Estimated by a model fitted to DFT

| Crystal | Theory | Remark | Result |
|---|---|---|---|
| La(111) on MoO3(100) (molybdite structure) | ML-estimated r²SCAN+rVV10 | this method failed a lab check: a work of adhesion's change between two substrates | interface separation energy 4.78 J m-2 |
| SrZrN$_2$(10$\bar{1}$4) (R$\bar{3}$m) covered by Zr(10$\bar{1}$1) (P6$_3$/mmc) | ML-estimated r²SCAN+rVV10 | this method failed a lab check: work of separation | work of separation per unit area 2 J m-2 |
| CsBr(100) (Pm$\bar{3}$m) covered by HfGe$_2$(010) (Cmcm) | ML-estimated r²SCAN+rVV10 | this method failed a lab check: work of separation | work of separation per unit area 0.27 J m-2 |
| P63/m Ti3Se4(10-10) on Pnma Ni2Si(001) | ML-estimated r²SCAN+rVV10 | - | work of separation per unit area 2.16 J m-2 |